Surrogate-model predictions

When the Cu_Hf-Zn_Hf pair in Hf0.5Zr0.5O2 in hafnia's polar orthorhombic form, with Hf and Zr in alternate (001) planes is calculated with ML-HSE06 (remark: shallow levels aren't counted), the transition level above valence band (-2/-3) is 1.68 eV.

We ran ML-HSE06 on Cl on C's site next to S on C's site in 4H-SiC (remark: shallow levels aren't counted) and found that its +5/+4 ionization level above the VBM is 1.02 eV.

We ran ML-predicted HSE06 on the Na_Al substitutional defect in the first coordination shell of P at a site normally held by Al in theta-Al2O3 (remark: shallow levels aren't counted) and found that its location of ε(0/-2) above the valence band edge is 5.32 eV.

When the first-neighbour pair formed by substitutional Ca on the Hf site and the Be_Hf substitutional defect in monoclinic HfO2 is calculated with ML-HSE06 (remark: shallow levels aren't counted), the ε(+1/0) above the valence band maximum is 0.6 eV.